# Learned estimates of DFT results for possibly hypothetical materials

[ML-HSE06] CdSc(PO4)(SO4) [I-4m2]: predicted lowest direct bandgap = 6.1 eV
[ML-HSE06+D3] MnCl2 [P-3m1]: predicted lowest direct bandgap = 5.1 eV
[ML-r2SCAN+U] Li2TiGeO5 [P4/nmm]: predicted lowest direct bandgap = 4.3 eV
[ML-HSE06] SrNi(SO4)2 [P-1]: predicted lowest direct bandgap = 5.8 eV
[ML-HSE06] Mg2PtTa2S9 [R-3c, no. 167]: predicted lowest direct bandgap = 1.4 eV
[ML-r2SCAN+rVV10] Si2H3ClOS [Pnma]: predicted lowest direct bandgap = 5.1 eV
[ML-HSE06] CsMgCl3 [P63/mmc, no. 194]: predicted lowest direct bandgap = 6.8 eV
[ML-HSE06] CaBe4Se5 [Cm, no. 8]: predicted lowest direct bandgap = 3.5 eV
[ML-r2SCAN+rVV10] ordered Zn0.5Mg0.5S [R-3m, no. 166]: predicted lowest direct bandgap = 2.8 eV
[ML-HSE06] CsKS [P4/nmm, no. 129]: predicted lowest direct bandgap = 3.4 eV
[ML-HSE06] CsK2RbCe2Se6 [P-1]: predicted lowest direct bandgap = 1.8 eV
[ML-HSE06] Cu5B6O14 [Cmmm, no. 65]: predicted lowest direct bandgap = 3.7 eV